Estimates, from a fitted model

Columns: ML-estimated fusion temperature [K]; ML-estimated formation enthalpy [eV atom⁻¹]; ML-estimated heat conductivity [W/m·K]
Fe0.9725Co0.9725As0.0329O3 = 1648 -1.53 9.9
CaSmAgO3 = 1785 -2.67 2.45
Ho26Ag9Ru8 = 1246 -0.38 11.1
Ba1.764H2.529I0.5Cl0.5 (P-3m1) = 1110 -1.20 1.63
RhSbS4 = 1022 -0.40 5.7
K2CdCl4 = 818 -1.91 1.17
Ru8Sm26Sn9 = 1323 -0.61 1.18
TiGa = 1736 -0.48 29.7
Na2PtSe2 = 996 -0.88 1.38
Re2Si5 (P-1) = 1977 -0.29 21.4
Ir3Li2Se2 = 1263 -0.45 4.84
CsOLi = 913 -1.59 1.39
MnSiP2 = 1370 -0.40 12.5
TlBr3 = 427 -0.58 0.433
YbCd2 = 1012 -0.35 30.4
NiVS2Te = 1188 -0.66 1.80
KYbO2 = 2078 -3.01 4.29
MnSi3 = 1402 -0.22 8.3
Li2CdSn0.25Ge0.75S4 = 1144 -0.99 2.65
Sr3DyI9 = 957 -1.83 0.470
SrDy2In2Ga2O10 = 2005 -2.79 2.69
PtAs = 1155 -0.43 19.8
Cs2FeAs2S6 = 808 -0.74 0.91
LiSeCO = 614 -1.03 2.46